Machine-learning estimates, not calculations

At the ML-r2SCAN+rVV10 level, WC-type MoP(10-11) grown on trigonal Ta2C(10-10) shows a work of separation per unit area of 4.9 J/m2.

According to ML-r2SCAN+rVV10, Pm-3m RuAl(100) on P4/nmm LaOCl(001) (remark: this method failed a lab check: work of separation) has a work of separation per unit area of 1.2 J/m2.

According to ML-r2SCAN+rVV10, R-3m NaInS2(10-14) on Pnma LaScO3(100) has a work of separation per unit area of 0.9 J/m2.

At the ML-r2SCAN+rVV10 level, Fm-3m MgSe(100) on Pnma NaMgF3(010) shows a work of separation per unit area of 0.9 J/m2.

At the ML-r2SCAN+rVV10 level, trigonal HfTe2(0001) grown on cubic V3Sb(110) shows a work of separation per unit area of 2.2 J/m2.

At the ML-r2SCAN+rVV10 level, hexagonal PtSn(10-10) grown on orthorhombic IrSi(011) shows a work of separation per unit area of 2.6 J/m2.

At the ML-r2SCAN+rVV10 level, orthorhombic Mo2C(010) grown on trigonal Hf2N2S(01-11) (remark: this method failed a lab check: work of separation) shows a work of separation per unit area of 2.7 J/m2.

At the ML-r2SCAN+rVV10 level, Fm-3m PbS(100) on I4/mmm RbAgO(110) shows a work of separation per unit area of 0.4 J/m2.